Estimated by a model fitted to DFT

surrogate HSE06 hybrid DFT predicts that v_Ga-C_i in wurtzite gallium mononitride (remark: shallow levels aren't counted) has an E(−1/0) - E_VBM of 1.81 eV.
ML-estimated HSE06 hybrid DFT gives C_O-Ge_Ga in beta-gallium sesquioxide (space group #12) (remark: shallow levels aren't counted) an E(−1/0) - E_VBM of 3.26 eV.
ML-estimated r2SCAN meta-GGA gives vacancy-mediated Zr diffusion on the C sublattice in 3C-carborundum (q = +1) a migration barrier of 5.4 eV.
ML-HSE06 hybrid DFT gives Al on Ge's site next to I on O's site in alpha-quartz GeO2 (space group P3121) (remark: shallow levels aren't counted) an E(0/+1) - E_VBM of 1.71 eV.
ML-estimated HSE06 hybrid DFT gives W_Zr-Fe_i in monoclinic zirconium(IV) oxide (space group #14) (remark: shallow levels aren't counted) an E(+1/+2) - E_VBM of 3.27 eV.
ML-predicted HSE06 hybrid DFT gives Ag_Si-Pd_Si in diamond cubic elemental silicon an E_b for Ag_Si′ + Pd_Si^× -> (Ag_Si–Pd_Si)′ (energy released on pairing) of 1.75 eV.
surrogate HSE06 hybrid DFT gives Y on Zr's site next to a vacancy of Zr in HfZrO4 (space group Pc) (an ordered alloy) an E_b for Y_Zr′ + v_Zr′′′′ -> (Y_Zr–v_Zr)′′′′′ (energy released on pairing) of -0.43 eV.
estimated r2SCAN meta-GGA gives Se interstitial migration in zircon-type ZrSiO4 (q = -2) a migration barrier of 0.52 eV.
estimated HSE06 hybrid DFT predicts that As on Si's site next to Na on Si's site in alpha-quartz SiO2 (space group P3221) has an E_b for As_Si^• + Na_Si^× -> (As_Si–Na_Si)^• (energy released on pairing) of 1.31 eV.
estimated HSE06 hybrid DFT predicts that C_Al-Cu_i in rhombohedral lanthanum aluminium oxide (space group #167) (remark: shallow levels aren't counted) has an E_CBM - E(−2/0) of 0.61 eV.
ML-r2SCAN meta-GGA predicts that Re interstitial migration in monoclinic hafnium(IV) oxide (q = +2) has a migration barrier of 3.22 eV.
surrogate HSE06 hybrid DFT gives Mg_B-Sn_B in zincblende boron nitride an E_b for p-type limit, E_F = E_v (energy released on pairing) of 0.42 eV.
surrogate HSE06 hybrid DFT gives Fe_Ga-H_i in 3C-gallium monophosphide an E_b for neutral defects (energy released on pairing) of 1.94 eV.
estimated HSE06 hybrid DFT gives Nb on Al's site next to Y on Al's site in wurtzite AlN (space group P63mc) (remark: shallow levels aren't counted) an E(−2/−1) - E_VBM of 5.52 eV.
ML-predicted HSE06 hybrid DFT predicts that As_In-Sn_In in zincblende indium monophosphide (space group #216) has an E_b for As_In^• + Sn_In^• -> (As_In–Sn_In)^•• (energy released on pairing) of -0.23 eV.
estimated HSE06 hybrid DFT predicts that C_As-Ti_B in cubic boron monoarsenide (space group #216) (remark: shallow levels aren't counted) has an E(−1/0) - E_VBM of 1.5 eV.